Output of a DFT surrogate for possibly hypothetical materials (not simulated directly):

| Compound | Method | Remark | n-type barrier height [eV] |
|---|---|---|---|
| Sr₅Ge₃/AlN(0001) Schottky junction | ML-r²SCAN with HSE06 band edges | this method failed a lab check | 1.87 |